Formula & Space group & Case & Functional & Remark & Result \\
\hline
V3Sn–CdSe(0001) interface & - & - & ML-r²SCAN & - & interface energy 0.48 J/m² \\
a-HfTeSe (atomic ratio Hf:Te:Se = 30:53:17) & - & - & ML-r2SCAN with HSE06's shift & a learned potential made the glass; this method failed a lab check & estimated Tauc gap 1.41 eV \\
Y3AgGa & Cmcm, orthorhombic & - & ML-r²SCAN & - & resistivity at 300 K 95 μΩ cm \\
interface of Zn0.25Cd0.5Mg0.25S with HgMgS (18.75% Hg), (110) orientation, at the in-plane lattice constant of Zn0.0625Cd0.9375S & - & - & ML-HSE06 + spin-orbit coupling & this method failed a lab check & hole barrier from the first layer into the second 0.20 eV \\
Cu2WO6 & Pc, monoclinic & neutral oxygen-site vacancy (V_O), O-rich conditions & ML-r²SCAN & - & formation energy 0.50 eV \\
Ba2Li2CaW3O13 & P-1, triclinic & - & ML-HSE & - & electronic permittivity 3.12 \\
Cs2RbLi3V6O18 & P1, triclinic & interstitial beryllium atom (Be_i) & an ML model of the study of a defect (r2SCAN+rVV10, against HSE06's band edges) & further charges may be stable & defect's formation energy in mid-gap, under the growth that favours it 0.16 eV \\
t-ZrO2(001)/Zn2SiO4(21-31) interface & - & - & ML-r2SCAN+rVV10 with HSE06 band edges & - & valence offset (film less substrate) -0.37 eV \\
PbMg6Ge2 & C2/m, monoclinic & - & ML-r²SCAN & - & bulk modulus 47.3 GPa \\
Hf2Ni–BeTe(110) interface & - & - & ML-r²SCAN & - & interface energy 0.40 J/m² \\
a-B20.5Si19.7O38.8N20.9 & - & - & ML-r²SCAN & a learned potential made the glass & static dielectric constant 4.48 \\
C3H10ClNO3 & P212121 & - & ML-r2SCAN+rVV10 & - & hole mass 12.0 m_e \\